Estimates for ideal, clean interfaces

compound, method, remark, result
trigonal ZrTe₂(0001) on top of cubic LaPb₃(110), surrogate r2SCAN+rVV10, -, work of separation per unit area 0.8 J/m2
Ni(111) on LaInO3(010) (orthorhombic perovskite structure), surrogate r2SCAN+rVV10, this method failed a lab check: a work of adhesion's change between two substrates, interface separation energy 2.2 J/m2